Sr2ClF3 (space group C222_1, orthorhombic)
functional: ML-r2SCAN
average electron effective mass: 0.52 m_e

Nb2CS2–single-layer antimonene interface
functional: ML-r2SCAN+rVV10
unrelaxed interfacial cleavage energy: 0.30 J/m²

HgCd2SeS2 (space group Cmc2_1, orthorhombic), Ti on the Hg site (TiHg)
functional: ML-HSE06
remark: further charges may be stable
(0/+1) CTL above the VBM: 1.35 eV

BaCa14Y (space group R-3m), (12-32) surface
functional: ML-r2SCAN
specific surface energy: 0.50 J/m²

largely disordered Al3Y on amorphous HfSiO4
functional: ML-r2SCAN
remark: a learned potential made the glass; this method failed a lab check
effective metal work function: 3.73 eV

gallium antimonide (110) (F-43m)/titanium nitride (100) (Fm-3m)
functional: ML-r2SCAN+rVV10
remark: this method failed a lab check
work of separation (WoS): 0.71 J/m²

La3Sn9Sb4Te2Se6 (space group P-42m, tetragonal)
functional: ML-r2SCAN+rVV10
plasma energy: 3.16 eV

NiSr7O8 (nickel strontium oxide) (space group P-1, triclinic), calculated at 300 K
functional: ML-r2SCAN
lattice thermal conductivity κ_pure of isotopically pure material: 3.9 W/m-K

amorphous 38.9La2O3–37.5WO3–23.6ZrO2 (mol%)
functional: ML-r2SCAN with HSE06's shift
remark: a learned potential made the glass; this method failed a lab check
predicted E_g (Tauc): 4.45 eV

Al5Ge5Te2Se3 (space group P1, triclinic)
functional: ML-r2SCAN+rVV10
G-modulus: 22.1 GPa

P21/c BaO2H2(001) on P212121 ZnO2H2(010)
functional: ML-r2SCAN+rVV10
remark: this method failed a lab check
work of separation (WoS): 1.19 J/m²

MgCdTe2 (magnesium cadmium telluride) (space group Cm, monoclinic)
functional: ML-r2SCAN+rVV10
predicted band gap: 2.03 eV

YP5O14 (space group P1)
functional: ML-r2SCAN
remark: without LO-TO splitting
ω_max(Γ): 1382 1/cm

MgBe5N4 (magnesium beryllium nitride) (space group Pmmn, orthorhombic), (121) surface plane
functional: ML-r2SCAN
ionization potential: 4.27 eV

RbBaB5O9 (space group P2_1/c, monoclinic), calculated at 300 K
functional: ML-r2SCAN
lattice thermal conductivity κ_pure of isotopically pure material: 1.47 W/m-K

MoNi3/Ga2AsSb (001) contact
functional: ML-r2SCAN with HSE06 band edges
remark: this method failed a lab check
electron barrier height: 0.16 eV